Approximate values from a learned model (not calculations)

With ML-r²SCAN+rVV10, we obtain for the (110) facet of Na3Li3Sc2F12 garnet a surface energy of 0.67 J/m2.
Calculations on the (112) facet of AcAgBi2 (P4/nmm, No. 129) with ML-r²SCAN+rVV10 yield a surface energy of 0.85 J/m2.
With ML-r2SCAN, we obtain for the (210) facet of ScPdZnGa (F-43m, No. 216) a surface energy of 1.37 J/m2.
With ML-r2SCAN, we obtain for the (210) facet of CdCl2F4 (Fddd, No. 70) a surface energy of 0.17 J/m2.
Calculations on the (101) facet of KU2V3O14 (Pbcn, No. 60) with ML-r2SCAN yield a surface energy of 0.42 J/m2.
With ML-r2SCAN, we obtain for the (110) facet of Sc3P (I-4, No. 82) a surface energy of 1.35 J/m2.
Calculations on the (20-21) surface of BaRhNi4 (P-6m2) with ML-PBEsol yield a surface energy of 1.40 J/m2.
Calculations on the (1-10) facet of CsLiGa2S2I4 (P1, No. 1) with ML-r2SCAN yield a surface energy of 0.14 J/m2.
Calculations on the (20-1) facet of thorium diphosphate (C2/m, No. 12) with ML-r2SCAN yield a surface energy of 0.61 J/m2.
Calculations on the (001) facet of holmium orthotantalate (P-1, No. 2) with ML-r2SCAN yield a surface energy of 1.18 J/m2.
With ML-r2SCAN, we obtain for the (131) facet of ZrTa14Nb (Cmmm, No. 65) a surface energy of 2.47 J/m2.
Calculations on the (10-12) facet of La6Ni5I3 (P3121, No. 152) with ML-r2SCAN yield a surface energy of 0.63 J/m2.
With ML-r2SCAN, we obtain for the (100) surface of Ta5S6Rh (Immm) a surface energy of 0.93 J/m2.
With ML-r2SCAN, we obtain for the (01-11) facet of Li2CaMg4CoSn5 (P-3, No. 147) a surface energy of 0.64 J/m2.
With ML-r²SCAN+U, we obtain for the (110) facet of Sr2V3O8 (C2/m, No. 12) a surface energy of 0.74 J/m2.
Calculations on the (10-11) surface of NbMg2 (P63/mmc) with ML-r2SCAN yield a surface energy of 1.33 J/m2.
With ML-r²SCAN+rVV10, we obtain for the (101) facet of MgSn3Te4 (P4/mmm, No. 123) a surface energy of 0.37 J/m2.
Calculations on the (110) facet of BaZn3O4 (Cmcm, No. 63) with ML-r2SCAN yield a surface energy of 0.82 J/m2.
With ML-r²SCAN+rVV10, we obtain for the (012) surface of SrTeS3 (P21/m) a surface energy of 0.36 J/m2.
Calculations on the (111) facet of ScNb2O6 (P21/c, No. 14) with ML-r2SCAN yield a surface energy of 0.96 J/m2.
Calculations on the (111) facet of Lu2ZnS4 (Fd-3m, No. 227) with ML-r2SCAN yield a surface energy of 0.79 J/m2.
Calculations on the (100) facet of KLiScBr5 (C2/c, No. 15) with ML-r²SCAN+D4 yield a surface energy of 0.17 J/m2.
Calculations on the (111) facet of HoCu2As (Fm-3m, No. 225) with ML-r2SCAN yield a surface energy of 0.85 J/m2.
With ML-r²SCAN+rVV10, we obtain for the (100) facet of SrY2CuH15Os2 (P21, No. 4) a surface energy of 0.71 J/m2.